Values estimated by a neural network for possibly hypothetical materials:

compound	symmetry	system	method	ionization potential [eV]
NpSc3Pa2Se12(01-12)	R-3, rhombohedral	from the bulk band edges	ML-r2SCAN meta-GGA	5.9
Cd3BeTe4(210)	P-43m, cubic	from the bulk band edges	ML-HSE06 hybrid DFT	5.8